Machine-learning estimates, not calculations

## I4/mcm Hf2Si(211) on Pm-3m Ca3BiN(110)
ML-predicted r2SCAN+rVV10 results
remark: this method failed a lab check: work of separation
work of separation: 1.1 J/m²

## TiW(111) [bcc (111)]/BeTe(111)B interface
ML-predicted r2SCAN+rVV10 results
remark: this method failed a lab check: work of separation
work of separation: 2.4 J/m²

## Fm-3m Pb(111) on P63/mmc Tl(10-11)
ML-predicted r2SCAN+rVV10 results
work of separation: 1 J/m²

## 4H SiC(101̄0)/BiO₂(111) interface
ML-predicted r2SCAN+rVV10 results
work of separation: 4.4 J/m²

## ScSe(100)/tetragonal HfO₂(100) interface
ML-predicted r2SCAN+rVV10 results
remark: this method failed a lab check: work of separation
work of separation: 1.1 J/m²

## Ce(001)/Sc-ended ScB₂(0001) (aluminium diboride type) stack
ML-predicted r2SCAN+rVV10 results
remark: this method has passed no lab check, and failed one on pairs that react
work of separation: 2.1 J/m²

## ScPd₃(100)/Ni₃S₂(101̄1) interface
ML-predicted r2SCAN+rVV10 results
work of separation: 2.7 J/m²

## PdCu₃(100)/ZrIr₃(100) interface
ML-predicted r2SCAN+rVV10 results
work of separation: 4.2 J/m²

## Ni₂B(211)/Ti₃Al(101̄0) interface
ML-predicted r2SCAN+rVV10 results
work of separation: 4.8 J/m²

## TaMoN(001)/BaS₃(001) interface
ML-predicted r2SCAN+rVV10 results
remark: this method failed a lab check: work of separation
work of separation: 1 J/m²

## Cmcm YGe(010) on Pnma SrZrO3(010)
ML-predicted r2SCAN+rVV10 results
remark: this method failed a lab check: work of separation
work of separation: 2.4 J/m²

## Sc(0001)/LaScO₃(100) (orthorhombic perovskite type) stack
ML-predicted r2SCAN+rVV10 results
remark: this method failed a lab check: a work of adhesion's change between two substrates
work of separation: 2.2 J/m²